Surrogate-model predictions for possibly hypothetical materials:

Calculations on Ga4TeRh4Se3O24 (space group No. 2) with ML-r²SCAN yield a static ε_r of 13.

Calculations on the interface between Rh (001) and AlN (11−20) with ML-r²SCAN+rVV10 (remark: this method failed a lab check) yield a work of separation (WoS) of 2.7 J/m².

With ML-r²SCAN, we obtain for an Ag3Sn contact on InGaP2 (110) an areal energy density of the interface of 0.6 J/m².

Calculations on the interface between In (101) and LiCl (001) with ML-r²SCAN+rVV10 with HSE06 band edges yield an n-type barrier height of 3.6 eV.

With ML-r²SCAN, we obtain for Mn3Ce2Si (space group No. 166) a formation energy per atom of -0.3 eV per atom.

With ML-r²SCAN, we obtain for AlTaAu6 (space group No. 200) a formation energy per atom of -0.1 eV per atom.

With ML-r²SCAN, we obtain for crystalline Nb3CuC4/a-Al2O3, with 2 O/nm² at the interface (remark: a learned potential made the glass) an unrelaxed W_sep of 2.5 J/m².

With ML-r²SCAN+rVV10 with HSE06 band edges, we obtain for the Cu (111)/single-layer BiOCl contact (remark: this method failed a lab check) an n-type barrier height of -0.2 eV.